Estimates from a network trained on simulations for real and hypothetical materials (not calculations).

| Compound | Symmetry | Theory | Average linear CTE at 300 K (r2SCAN) [10⁻⁶/K] |
|---|---|---|---|
| PtO2 | Pbcn | ML-r2SCAN, quasi-harmonic to first order | 4 |